compound	symmetry	method	resistivity times mean free path [×10⁻¹⁶ Ω m²]
tetragonal Ho1 In3 O2 Sb1 Se2	I4/mmm	ML-r2SCAN+rVV10	37.3
tetragonal ordered YMg0.8Zn0.2	P4/mmm	ML-r²SCAN	19.3
Sc8TiO6	R-3	ML-r²SCAN	37.9
orthorhombic Co4 Ge2 Y17	Cmcm	ML-r²SCAN	52.5
orthorhombic In1 Ni2 Sb3 Sr2	Cmcm	ML-r²SCAN	25.8
CrAuPt3	Cmcm	ML-r²SCAN	15.2
orthorhombic La1 Rh1 Zn1	Imma	ML-r²SCAN	15.6
trigonal Fe4 Ni1 Pt3 Sc1	P3m1	ML-r²SCAN	13.4
tetragonal Rh1 Ru2 Ta3	P4/mmm	ML-r²SCAN	9.2
orthorhombic Mo2 Ni1 Pt3 S6	Pnma	ML-r2SCAN+rVV10	98
orthorhombic Co1 Cu1 Zr1	Cmcm	ML-r²SCAN	13.5
monoclinic Cu1 Ga1 Y4	C2/c	ML-r²SCAN	29.2
PdCoCuAs2	I-4m2	ML-r²SCAN	15.4
tetragonal Au1 Hf1 Ni2	I-4m2	ML-r²SCAN	14.7
orthorhombic Ga5 In1 Rh6	Ibam	ML-r²SCAN	16.0
tetragonal In2 Mg2 Pd1 Ru1	P4_2/nnm	ML-r²SCAN	19.5
CaSrPt6	P4/mmm	ML-r²SCAN	11.2
LaBCl	Pnma	ML-r²SCAN	46.3
hexagonal As1 Ti1	P6_3/mmc	ML-r²SCAN	19.1
tetragonal Al2 Mg1 Rh3	P4/mmm	ML-r²SCAN	16.2
tetragonal Na3 Rh2 Y1	P4/mmm	ML-r²SCAN	20.3
monoclinic Bi1 Co1 Sn4	C2/c	ML-r²SCAN	21.0
orthorhombic Ge5 Lu2 Mn6 Y1	Cmmm	ML-r²SCAN	35.9
cubic Al1 Cu2 Zn1	Fm-3m	ML-r²SCAN	9.4
Sc2ZrIr3	Cmmm	ML-r²SCAN	12.5
AuPd6Te	P4/mmm	ML-r²SCAN	14.5
tetragonal Ag1 Au3 Ca2 Ga4	P-4m2	ML-r²SCAN	12.8
hexagonal Cu1 N2 Sn1 Ti4	P-6m2	ML-r²SCAN	17.7
orthorhombic Ni3 Rh3 V2	Pmmm	ML-r²SCAN	12.9
tetragonal Sr5 Zn1	P4/mmm	ML-r²SCAN	25.5
monoclinic Al4 Sc2 Zr3	P2_1/c	ML-r²SCAN	31.8
monoclinic Ag1 Te3 Ti1	P2_1/m	ML-r2SCAN+rVV10	34.7